Values estimated by a neural network for known or invented materials (not first-principles results):

At the ML-r2SCAN+rVV10 with HSE06 band edges level, Ta(110) on top of LaGaO3(010) (orthorhombic perovskite structure) shows an electron barrier of 1.90 eV.
According to ML-r2SCAN+rVV10 with HSE06 band edges, Al(001) on top of YAlO3(001) (orthorhombic perovskite structure) has an electron barrier of 2.82 eV.
According to ML-r2SCAN+rVV10 with HSE06 band edges, Ru(0001) on top of Li3PO4(110) (lithiophosphate structure) has an electron barrier of 4.56 eV.
At the ML-r2SCAN+rVV10 with HSE06 band edges level, Pt(111) on top of B2O3(01−11) (trigonal boria structure) shows an electron barrier of 4.28 eV.
At the ML-r2SCAN+rVV10 with HSE06 band edges level, CuAu(101) on SrO(001) (rock salt structure) shows an electron barrier of 2.77 eV.
According to ML-r2SCAN+rVV10 with HSE06 band edges, Ir(111) on top of LiYF4(101) (scheelite structure) has an electron barrier of 5.00 eV.
According to ML-r2SCAN+rVV10 with HSE06 band edges, Os(0001) on top of BaO(001) (rock salt structure) has an electron barrier of 1.96 eV.
According to ML-r2SCAN+rVV10 with HSE06 band edges, Au(111) on CaWO4(112) (scheelite structure) has an electron barrier of 2.11 eV.
According to ML-r2SCAN+rVV10 with HSE06 band edges, Na(110) on CeO2(110) (fluorite structure) has an electron barrier of 0.69 eV.
According to ML-r2SCAN+rVV10 with HSE06 band edges, V(110) on top of Cu2O(111) (cuprite structure) has an electron barrier of 0.87 eV.
According to ML-r2SCAN+rVV10 with HSE06 band edges, CoAl(110) on top of LiAlO2(100) (γ-LiAlO2 structure) has an electron barrier of 2.58 eV.
At the ML-r2SCAN+rVV10 with HSE06 band edges level, Ba(110) on top of Nb2O5(111) (B-type pentoxide structure) shows an electron barrier of 0.24 eV.
According to ML-r2SCAN+rVV10 with HSE06 band edges, Zn(0001) on top of CdF2(111) (fluorite structure) has an electron barrier of 0.28 eV.
At the ML-r2SCAN+rVV10 with HSE06 band edges level, Cu(001) on top of BaO(001) (rock salt structure) shows an electron barrier of 1.30 eV.
According to ML-r2SCAN+rVV10 with HSE06 band edges, Mo(110) on top of In2O3(110) (bixbyite structure) has an electron barrier of -0.58 eV.
According to ML-r2SCAN+rVV10 with HSE06 band edges, Zr(0001) on Al2O3(11−20) (corundum structure) has an electron barrier of 2.76 eV.